Estimates, from a fitted model

For each compound: ML-estimated characteristic Debye temperature [K]; ML-estimated highest phonon frequency [cm⁻¹]
AlHf₅: 252 243
TmSn3Ni: 234 221
InCrS₃: 288 377
VAg2Sn: 193 194
TiMn₂.₉₁Co₀.₀₉: 444 321
SrMn₉GeIr₃Pd: 317 311
TaZr: 164 192
KCs₂O₃H₃: 189 2743
ScCdPd: 267 227
TiRbCsTe₃ (space group Pnma, no. 62): 121 301
Ba5Ge6Pd6: 201 228
Pd₃CdC: 252 605
Li0.14Mg0.86: 410 320
Mn₂Sb₀.₉₆Ge₀.₀₄ (space group P4/nmm, no. 129): 230 234
AuInLu: 213 175
SmCu4Ni8: 379 321
EuFe2: 248 240
Pb₀.₉₅Sr₀.₀₅F₂: 217 291
Sr₂CuTe₀.₇W₀.₃S₆ (space group I4/m, no. 87): 250 442
CuS₂O₅: 262 1170
PrSrAs₂: 251 202
SnZr: 294 223
TiSb12Ru4: 278 259
Pb₂Ni: 166 150
CaTiMn6O12: 574 724
Co₀.₂₅Ni₀.₇₅F₂: 460 536
AlY₂Ge₂: 350 307
W₂VS₄: 336 424
Ir₂Hg₂O₇: 290 665
MgPd₁.₂₅Sb₀.₉₇Bi₀.₀₃: 270 244
Mn₂.₁₅B₂Ir₄.₂I₀.₈ (space group P4/mbm, no. 127): 278 565
Ce3As4: 255 222